Predictions of a model fitted to DFT for possibly hypothetical materials:

| Compound | Space group | System | Theory | Remark | Result |
|---|---|---|---|---|---|
| amorphous (MgO)0.592(Al2O3)0.246(Ta2O5)0.162 | - | - | ML-r²SCAN+rVV10 | a learned potential made the glass | density 4.89 g/cm³ |
| bcc wolfram | - | dilute Mn dopant | ML-r2SCAN meta-GGA | - | heat of solution from its element 0.63 eV |
| O in hcp Co at 600 K | - | - | ML-r2SCAN meta-GGA | - | free energy of segregation to grain boundaries -0.89 eV |
| Fm-3m Co2FeAl(110) on Fd-3m ZnAl2O4(110) | - | - | ML-r²SCAN+rVV10 | this method failed a lab check | work of separation 1.53 J/m² |
| NbAu2 on Si(001), with segregated Mo | - | - | ML-r²SCAN with HSE06 band edges | this method failed a lab check | electron barrier 0.54 eV |
| BaLaNbO5 | P63/mmc | (10-12) surface, from the bulk band edges | ML-HSE06 hybrid DFT | - | ionization energy 6.40 eV |
| KMg2BiTe | Pnma | - | ML-r²SCAN+rVV10 | - | mean electron effective mass 0.162 m_e |
| Sr3Al8InSi3Ni12 | P-3m1 | - | ML-r2SCAN meta-GGA | - | formation energy -0.52 eV/atom |
| Y2Au | I41/amd | (101) surface | ML-DFT (PBEsol) | - | surface energy 1.19 J/m2 |
| CuFe6Cr2Te6 | C2/m | - | ML-r2SCAN meta-GGA | - | shear modulus 21.3 GPa |
| amorphous (B2O3)0.81(Y2O3)0.19 | - | - | ML-r²SCAN+rVV10 | a learned potential made the glass | Young's modulus 62 GPa |
| Si(110) contacted by ScNi2, with Li segregated at the interface | - | - | ML-r²SCAN with HSE06 band edges | this method failed a lab check | electron barrier 0.39 eV |